Predictions of a model fitted to DFT for materials that may not exist:

Crystal & Space group & Theory & Result \\
\hline
orthorhombic AuCeMg3Sr3 & No. 47 & ML-r²SCAN & maximum atomic magnetic moment μ_max 1.05 μB \\
orthorhombic Gd4O4S3 & No. 38 & ML-r²SCAN & estimated logarithmic volume derivative of the minimum direct bandgap -1.04 eV \\